Estimates, from a fitted model

For each compound: ML-estimated formation enthalpy [eV/atom]; ML-estimated volume per atom [Å³]
U₂Ga₄Sb₂₁Ir₉ = -0.44 22.5
NpCu₂ intermetallic = -0.08 17.17
ThGa₂B₅W₂ = -0.41 12.15
UV₂Pd₆ intermetallic = -0.35 15.45
PuMg = -0.12 26.2
AmBi3S3Cl6 = -1.2 26.2
ThAs₁.₆S₀.₄ = -1.4 23.2
NpCo3 = -0.15 13.80
uranium silver selenide UAgSe₃ = -1.0 23.7
ThPd2 (space group Fd-3m) = -0.9 20.1
Ba0.96UNi0.04O4 = -3.4 15.85
ThGe₂O₆ = -2.7 13.15
calcium plutonium oxide CaPuO₃ = -3.5 14.34
protactinium fluoride PaF₅ = -3.9 15.37
potassium protactinium bromide K₂Pa₃Br₁₇ = -1.7 35.6
neptunium sulfide Np₂S₅ = -1.5 20.9
Fr2SnBr6 = -1.4 36.1
Bi2S6U = -0.79 24.3
thorium germanide Th₅Ge₃ = -0.77 26.9
K2Pa3PdCl19 = -1.9 29.9
uranium lead sulfide U₂PbS₅ = -1.5 23.0
U₂FeCo₂ intermetallic = -0.16 15.36
PuS2O6 = -2.1 14.54
CrPo = -0.17 23.7
Li2EuPaSO7 = -2.9 12.18
Y₃U₂As₃Se₂O₂₄ = -2.4 14.50
UGe₂O₆ = -2.6 12.44
U₂Ni intermetallic = -0.13 18.31
GdPo = -1.4 31.4
cesium uranium selenide Cs₂USe₄ = -1.4 36.3
hexagonal Np₂Pd intermetallic (space group P6₃/mmc) = -0.34 22.0
uranium aluminum germanide U₁₅AlGe₁₃ = -0.49 22.1